| compound | space group | case | method | remark | result |
|---|---|---|---|---|---|
| SiGe(001)–YCu5 interface | - | - | ML-r2SCAN with HSE06 band edges | this method failed a lab check | electron Schottky barrier 0.38 eV |
| Si(001)–Pt3Sn interface, with segregated Mo | - | - | ML-DFT-r2SCAN | - | interface energy E_int -0.64 J m⁻² |
| amorphous Mo76Bi24 oxide | - | - | ML-r2SCAN with HSE06's shift | a learned potential made the glass; this method failed a lab check | predicted optical band gap E_g from the Tauc plot 3.86 eV |
| tetragonal Ag6SiO4(SO4) | I41/amd | Sb_Si | an ML model of the study of a defect (r2SCAN, against HSE06's band edges) | further charges may be stable | defect formation energy at mid-gap under the most favorable growth conditions 1.80 eV |
| CuLu3Al8Sb12 | Cmmm | (001) surface | ML-r2SCAN+rVV10 | - | surface energy γ 0.65 J m⁻² |
| rhombohedral SnGe2Si5 | R-3m | - | ML-DFT-r2SCAN | - | average electron effective mass 0.28 m₀ |
| interface of Sr0.5Pb0.5TiO3 with SrSnO3, pseudomorphic on PrScO3(001) | - | - | an ML model of a dielectric-dependent hybrid+SOC | this method failed a lab check | E_v(Sr0.5Pb0.5TiO3) - E_v(SrSnO3) 1.64 eV |
| HfOs on H-terminated diamond(111) | - | - | ML-DFT-r2SCAN | - | interface energy E_int 1.51 J m⁻² |
| tetragonal K2AlF5 (110) | P4/mmm | from the bulk band edges | ML-DFT-HSE06 | - | IP 7.53 eV |
| monoclinic Ca2InTaO6 | P21 | temperature: 300 | ML-DFT-r2SCAN | - | direction-averaged phonon thermal conductivity of the isotopically pure crystal at 300 K from the Boltzmann transport equation with r2SCAN 4.1 W m⁻¹ K⁻¹ |
| monoclinic K3NaMo2O8 | C2/c | - | ML-DFT-r2SCAN | - | average electron effective mass 6.1 m₀ |
| tetragonal Li2Se | P43212 | H_i, in the growth that favours it most | ML-r2SCAN with HSE06 band edges | further charges may be stable | defect formation energy at mid-gap 2.09 eV |
| Rh(111) on Ti-ended Ti5Si3(10−11) (Mn5Si3 structure) | - | - | ML-r2SCAN+rVV10 | this method failed a lab check | separation work 5.20 J m⁻² |
| Ti(10-11)–1L-GaTe interface | - | - | ML-r2SCAN+rVV10 | - | work of separation without relaxation 3.16 J m⁻² |
| tetragonal NaYO2 (103) | I41/amd | from the bulk band edges | ML-DFT-r2SCAN | - | IP 4.75 eV |
| tetragonal Cu5SnGe (111) | P4/mmm | - | ML-DFT-r2SCAN | - | vacuum work function 4.57 eV |
| SrSnO3/YInO3 on Ba0.5Ca0.5HfO3(001) | - | - | an ML model of a dielectric-dependent hybrid+SOC | this method failed a lab check | E_c(YInO3) - E_c(SrSnO3) 1.30 eV |
| Ge(111)–WIr interface | - | - | ML-DFT-r2SCAN | - | interface energy E_int 0.97 J m⁻² |
| cuprite Cu2O(110) grown on tetragonal Pb2ZrTiO6(100) [perovskite (110)] | - | - | ML-r2SCAN+rVV10 with HSE06 band edges | - | E_v(Cu2O) - E_v(Pb2ZrTiO6) 1.50 eV |
| monoclinic Ba3CrTi2O9 | Pc | - | ML-DFT-HSE06 | - | predicted E_g 2.14 eV |
| monoclinic Ti8CoSb2 | C2/m | V_Ti⁰, Ti-rich | ML-DFT-r2SCAN | - | ΔE_f 0.97 eV |
| tetragonal HfPdIrAg | I-4m2 | - | ML-DFT-r2SCAN | - | G-modulus 74 GPa |
| orthorhombic CaB4Se7 | Pmn21 | - | ML-DFT-r2SCAN | - | average electron effective mass 0.66 m₀ |
| YMo2N5 | P4212 | - | ML-DFT-r2SCAN | - | r2SCAN-calculated ε_inf 9.4 |
| trigonal Sr5La2Bi3SbAs6 | P3m1 | - | ML-DFT-r2SCAN | - | G-modulus 26.5 GPa |
| Al0.375Ga0.625Sb/InAs0.125P0.875 on AlAs0.25Sb0.75(001) | - | - | ML-HSE06+SOC | this method failed a lab check | E_c(InAs0.125P0.875) - E_c(Al0.375Ga0.625Sb) -0.84 eV |
| cubic SrFeAl3 (221) | Pm-3m | - | ML-DFT-r2SCAN | - | surface energy γ 1.25 J m⁻² |
| monoclinic AgVSb2S6 (111) | P2/c | from the bulk band edges | ML-r2SCAN+rVV10 | - | IP 5.48 eV |
| amorphous As0.8In0.2O2.3/GaN interface | - | - | ML-r2SCAN with hybrid band edges | a learned potential made the glass; this method failed a lab check | ΔE_c (As0.8In0.2O2.3 relative to GaN) 0.60 eV |
| orthorhombic Rb2AgAs | Cmcm | - | ML-DFT-r2SCAN | - | average electron effective mass 0.36 m₀ |
| Ta3Zn2Ga2GeIr4Rh12 | Imm2 | - | ML-DFT-HSE06 | - | predicted E_g 0.00 eV |
| orthorhombic CsVTeO6 (100) | Ima2 | from the bulk band edges | ML-DFT-HSE06 | - | IP 7.88 eV |